Surrogate-model predictions

theta-Al2O3, indium substituting for aluminum paired with nitrogen substituting for oxygen by ML-HSE06 hybrid DFT (remark: shallow levels aren't counted) => transition level below conduction band (0/-1) 4 eV
cubic BAs (space group F-43m), Zn on B's site next to interstitial Be by surrogate HSE06 hybrid DFT (remark: shallow levels aren't counted) => transition level below conduction band (+1/-1) 1.57 eV